Machine-learning estimates, not calculations

{"formula": "zinc-blende GaAs", "case": "Zr on Ga's site next to interstitial N", "xc": "ML-HSE06", "remark": "shallow levels aren't counted", "transition level above valence band (+1/0) [eV]": 0.21}
{"formula": "zinc-blende ZnSe", "sg": "F-43m", "case": "single Al atom replacing Zn directly beside Na on the Zn sublattice", "xc": "surrogate HSE06", "neutral-state association energy [eV]": 2.88}
{"formula": "cubic Sc2O3", "sg": "Ia-3", "case": "nearest-neighbour pair of the Cl_O substitutional defect and one Ni atom in an interstitial position", "xc": "ML-predicted HSE06", "remark": "shallow levels aren't counted", "position of the +4/+3 level above the VBM [eV]": 0.46}
{"formula": "4H-SiC", "sg": "P63mc", "case": "B on C's site next to interstitial Cu", "xc": "ML-estimated HSE06", "fixed-charge binding energy for B_C(-1) + Cu_i(+1) → B_C–Cu_i(0) [eV]": 1.19}
{"formula": "monoclinic ZrO2", "sg": "P21/c", "case": "one Sb atom in place of a host Zr atom paired with a single Sr atom replacing Zr at nearest-neighbour distance", "xc": "ML-estimated HSE06", "remark": "shallow levels aren't counted", "location of ε(-1/-3) above the valence band edge [eV]": 3.96}
{"formula": "wurtzite AlN", "case": "Pd_int(+1)", "xc": "ML-r2SCAN", "migration barrier [eV]": 1}
{"formula": "monoclinic HfO2", "case": "first-neighbour pair formed by substitutional Nb on the Hf site and substitutional Be on the Hf site", "xc": "ML-predicted HSE06", "complex binding energy for total charge -3 [eV]": -0.22}
{"formula": "bulk hexagonal BN", "case": "first-neighbour pair formed by one Ni atom in an interstitial position and Mg substituting for B", "xc": "ML-predicted HSE06", "binding energy for all-neutral constituents [eV]": 3.12}
{"formula": "germanium", "case": "single S atom replacing Ge and the N_i defect side by side", "xc": "ML-estimated HSE06", "binding energy of the 0 complex [eV]": 1.42}
{"formula": "TaN", "case": "Se on the N site paired with a N vacancy, WC-type", "xc": "ML-predicted r2SCAN", "migration barrier [eV]": 5.32}
{"formula": "diamond", "case": "B_C-Si_C complex", "xc": "ML-predicted HSE06", "binding energy (positive if they attract) (between neutral defects) [eV]": 0.29}
{"formula": "Ga2O3", "case": "Cr on interstitial sites with charge +2, β-phase", "xc": "ML-r2SCAN", "migration energy [eV]": 0.53}
{"formula": "wurtzite GaN", "sg": "P63mc", "case": "single Cr interstitial paired with Hf on the Ga sublattice at nearest-neighbour distance", "xc": "surrogate HSE06", "energy released by the reaction Hf_Ga(+1) + Cr_i(+1) → Hf_Ga–Cr_i(+2) [eV]": -0.26}
{"formula": "HfZrO4", "sg": "Pc", "case": "Sb_Hf substitution next to W on the Zr site, an ordered alloy", "xc": "surrogate HSE06", "defect-pair binding energy for Sb_Hf(+1) + W_Zr(+2) → Sb_Hf–W_Zr(+3) [eV]": -0.01}
{"formula": "rock-salt MgO", "case": "nearest-neighbour pair of a single Fe atom replacing Mg and a single F atom replacing O", "xc": "surrogate HSE06", "remark": "shallow levels aren't counted", "+1/0 level, VBM-referenced [eV]": 5.31}
{"formula": "α-Al2O3", "case": "Se on O's site next to a vacancy of Al", "xc": "ML-predicted HSE06", "remark": "shallow levels aren't counted", "+1/0 ionization level above the VBM [eV]": 2.12}
{"formula": "AlAs", "sg": "F-43m", "case": "interstitial N, q = +1, zinc-blende", "xc": "ML-estimated HSE06", "migration barrier [eV]": 1.87}
{"formula": "α-quartz SiO2", "sg": "P3221", "case": "one Be atom in an interstitial position next to the Sc_Si substitutional defect", "xc": "ML-HSE06", "binding energy with pair and constituents neutral [eV]": 4.54}
{"formula": "zinc-blende InP", "case": "P on In's site next to interstitial C", "xc": "estimated HSE06", "binding energy (positive if they attract) (Fermi level at mid-gap) [eV]": 1.64}
{"formula": "CaF2", "sg": "Fm-3m", "case": "Zn substituting for Ca and substitutional Si on the Ca site on neighbouring sites", "xc": "estimated HSE06", "binding energy (positive if they attract) (Si_Ca(0) + Zn_Ca(-2) → Si_Ca–Zn_Ca(-2)) [eV]": 1.46}
{"formula": "diamond cubic Si", "sg": "Fd-3m", "case": "nearest-neighbor pair of Pd at a Si site and In replacing a Si atom", "xc": "ML-HSE06", "binding energy, neutral complex from neutral partners [eV]": 1.21}
{"formula": "zinc-blende ZnTe", "case": "Sc_Zn-W_Zn pair", "xc": "ML-predicted HSE06", "complex binding energy, Sc_Zn(+1) + W_Zn(+1) → Sc_Zn–W_Zn(+2) [eV]": -0.1}
{"formula": "CuAu-I ordered InGaAs2", "sg": "P-4m2", "case": "complex of Ga at an In site and P in place of one In atom, an ordered alloy", "xc": "surrogate HSE06", "remark": "shallow levels aren't counted", "transition level above valence band (+2/+1) [eV]": 0.45}
{"formula": "YF3", "case": "S interstitial carrying total charge +2, orthorhombic", "xc": "estimated r2SCAN", "energy barrier for diffusion (excluding formation) [eV]": 1.34}
{"formula": "β-Si3N4", "case": "complex of an extra Be atom between lattice sites and I occupying one N site at nearest-neighbour separation", "xc": "ML-estimated HSE06", "remark": "shallow levels aren't counted", "thermodynamic charge transition level (+2/0) from the valence band [eV]": 3.4}
{"formula": "bixbyite In2O3", "case": "substitutional B on the In site directly beside one Hf atom in place of a host In atom", "xc": "ML-HSE06", "pair binding energy (B_In(+1) + Hf_In(+1) → B_In–Hf_In(+2)) [eV]": -0.04}
{"formula": "fluorite-type CoSi2", "case": "vacancy-assisted Lu on Co sites (with V_Co)", "xc": "ML-predicted r2SCAN", "migration barrier [eV]": 2.79}
{"formula": "fluorite CeO2", "case": "substitutional iron on the cerium sublattice paired with phosphorus at a cerium site", "xc": "ML-estimated HSE06", "energy lowering upon pairing, Fe_Ce(-2) + P_Ce(-1) → Fe_Ce–P_Ce(-3) [eV]": 0.42}
{"formula": "molybdenite (MoS2)", "sg": "P63/mmc", "case": "Si on Mo's site next to Te on S's site", "xc": "surrogate HSE06", "binding energy of the pair in charge state -1 [eV]": 0.32}
{"formula": "alpha-quartz GeO2", "case": "Sr on Ge's site next to interstitial Cu", "xc": "estimated HSE06", "remark": "shallow levels aren't counted", "energy of the +1/0 transition above the valence band top [eV]": 1.71}
{"formula": "zircon-type HfSiO4", "case": "1NN complex of a single Sn atom replacing Si with an extra Si atom between lattice sites", "xc": "ML-predicted HSE06", "binding energy (positive if they attract) (between neutral defects) [eV]": 1.89}